| Formula | Theory | Unrelaxed work of separation [J/m²] |
|---|---|---|
| As(0001)/PdSe2 monolayer contact | ML-r²SCAN+rVV10 | 0.3 |
| Ru(10-11)/WSSe monolayer (S side down) contact | ML-r²SCAN+rVV10 | 1.6 |
| monolayer ZrNCl on Ni(100) | ML-r²SCAN+rVV10 | 0.5 |
| Ru(0001)/GeSe monolayer contact | ML-r²SCAN+rVV10 | 2.5 |
| monolayer Bi2Se3 on W(111) | ML-r²SCAN+rVV10 | 4.6 |
| HfTe2/GeS monolayer contact | ML-r²SCAN+rVV10 | 0.3 |
| Mo(111)/MoSSe monolayer (S side down) contact | ML-r²SCAN+rVV10 | 2.4 |
| monolayer MoS2 on PtTe | ML-r²SCAN+rVV10 | 0.3 |
| NbSe2/SnSe2 monolayer contact | ML-r²SCAN+rVV10 | 0.3 |
| monolayer SnSe on W(110) | ML-r²SCAN+rVV10 | 3.8 |
| Ag(100)/MoTe2 monolayer contact | ML-r²SCAN+rVV10 | 0.8 |
| Zn(10-10)/arsenene monolayer contact | ML-r²SCAN+rVV10 | 0.4 |
| Ru(11-20)/HfSe2 monolayer contact | ML-r²SCAN+rVV10 | 2.1 |
| monolayer PtS2 on VTe2 | ML-r²SCAN+rVV10 | 0.3 |
| monolayer HfS2 on ZrSiS | ML-r²SCAN+rVV10 | 0.3 |
| monolayer h-BN on RuO2(110) | ML-r²SCAN+rVV10 | 0.4 |
| TaSe2/ZrNCl monolayer contact | ML-r²SCAN+rVV10 | 0.2 |
| Td-MoTe2/Sb2Te3 monolayer contact | ML-r²SCAN+rVV10 | 0.3 |
| Al(111)/GaS monolayer contact | ML-r²SCAN+rVV10 | 0.3 |
| Td-WTe2/GaSe monolayer contact | ML-r²SCAN+rVV10 | 0.2 |
| Ga(010)/SnS2 monolayer contact | ML-r²SCAN+rVV10 | 5.7 |
| NiTe2/PtSe2 monolayer contact | ML-r²SCAN+rVV10 | 0.3 |
| monolayer ZrS2 on PdBi2 | ML-r²SCAN+rVV10 | 0.5 |
| Mo(111)/antimonene monolayer contact | ML-r²SCAN+rVV10 | 4.1 |
| Zr(10-10)/GaSe monolayer contact | ML-r²SCAN+rVV10 | 5.3 |
| Ru(0001)/HfSe2 monolayer contact | ML-r²SCAN+rVV10 | 1.4 |
| Au(111)/SnO monolayer contact | ML-r²SCAN+rVV10 | 1.1 |
| Cu(110)/TiS3 monolayer contact | ML-r²SCAN+rVV10 | 1.5 |
| Tl(10-10)/antimonene monolayer contact | ML-r²SCAN+rVV10 | 0.4 |
| ZrC(100)/ZrSe3 monolayer contact | ML-r²SCAN+rVV10 | 1.0 |
| Ga(010)/MoS2 monolayer contact | ML-r²SCAN+rVV10 | 0.5 |
| Ca2N/BiOI monolayer contact | ML-r²SCAN+rVV10 | 1.4 |